Compound & Functional & Remark & Density [g/cc] \\
\hline
amorphous Ta$_{2}$O$_{5}$-BaO-SiO$_{2}$-La$_{2}$O$_{3}$ (molar ratio 50.8:23.8:17.5:7.9) & ML-r2SCAN+rVV10 & a learned potential made the glass & 6.77 \\
amorphous In39Mg32Ge21Zn8 oxide & ML-r2SCAN+rVV10 & a learned potential made the glass & 5.30 \\
amorphous Zn69Hf17Mg14 oxide & ML-r2SCAN+rVV10 & a learned potential made the glass & 6.15 \\
amorphous As$_{45}$Se$_{35}$Te$_{20}$ & ML-r2SCAN+rVV10 & a learned potential made the glass & 4.79 \\